Estimates for ideal, clean interfaces

formula	functional	remark	work of separation [J/m²]
cubic PbSe(100) grown on chalcopyrite CuInTe2(110)	estimated r2SCAN+rVV10	-	0.43
fcc Ag(111) grown on cubic GaAs(111)A	estimated r2SCAN+rVV10	this method failed a lab check: work of separation	1.24